Surrogate-model predictions

We ran ML-r2SCAN+rVV10 on TiAl (101) (P4/mmm) on AlF3 (0001) (R-3c) (remark: this method failed a lab check: work of separation) and found that its ideal work of separation (W_sep) is 1.25 J/m2. When ScPtSb (100) (F-43m) on SiC (100) (F-43m) is calculated with ML-r2SCAN+rVV10, the ideal work of separation (W_sep) is 3.65 J/m2. We ran ML-r2SCAN+rVV10 on TaB2 (10-11) (P6/mmm) on HfPdSn (100) (F-43m) (remark: this method failed a lab check: work of separation) and found that its ideal work of separation (W_sep) is 2.72 J/m2. We ran ML-r2SCAN+rVV10 on Fm-3m ScSb(100) on C2/m TaSb2(20-1) and found that its ideal work of separation (W_sep) is 0.78 J/m2. When P-62m Pt2Ge(11-21) on I4/mcm Ba3SiO5(110) is calculated with ML-r2SCAN+rVV10 (remark: this method failed a lab check: work of separation), the ideal work of separation (W_sep) is 1.6 J/m2. When P4/ncc Sr3SiO5(110) on Pca21 HfO2(210) is calculated with ML-r2SCAN+rVV10, the ideal work of separation (W_sep) is 1.74 J/m2. We ran ML-r2SCAN+rVV10 on VSi-terminated V3Si (001) (A15 structure) covered by Ca (111) (remark: this method has passed no lab check, and failed one on pairs that react) and found that its separation work is 2.39 J/m2. When LiYF4 (101) (scheelite structure) covered by In (101) is calculated with ML-r2SCAN+rVV10 (remark: this method failed a lab check: a work of adhesion's change between two substrates), the separation work is 0.29 J/m2. We ran ML-r2SCAN+rVV10 on TlAlF4 (001) (P4/mmm) on Ga2O3 (01-12) (R-3c) and found that its ideal work of separation (W_sep) is 0.52 J/m2. We ran ML-r2SCAN+rVV10 on P63/mmc Co(0001) on Fm-3m Mg2Sn(111) (remark: this method failed a lab check: work of separation) and found that its ideal work of separation (W_sep) is 1.83 J/m2. When P42/mnm Ti2N(110) on I4/mmm WSi2(001) is calculated with ML-r2SCAN+rVV10, the ideal work of separation (W_sep) is 4.38 J/m2. We ran ML-r2SCAN+rVV10 on Pm-3m MgAg(100) on R-3m RbPrSe2(10-11) (remark: this method failed a lab check: work of separation) and found that its ideal work of separation (W_sep) is 0.51 J/m2. We ran ML-r2SCAN+rVV10 on Pnnm CaCl2(100) on I-4 ZnIn2Te4(001) and found that its ideal work of separation (W_sep) is 0.2 J/m2. When Pd4Se (110) (P-42_1c) on TaO2 (101) (P4_2/mnm) is calculated with ML-r2SCAN+rVV10, the ideal work of separation (W_sep) is 2.5 J/m2. When Pm-3m ScPt3(100) on P63/mmc BaAgP(10-10) is calculated with ML-r2SCAN+rVV10 (remark: this method failed a lab check: work of separation), the ideal work of separation (W_sep) is 2.25 J/m2. We ran ML-r2SCAN+rVV10 on I4/mmm CsAuCl3(001) on P63mc AlN(11-20) and found that its ideal work of separation (W_sep) is 0.34 J/m2.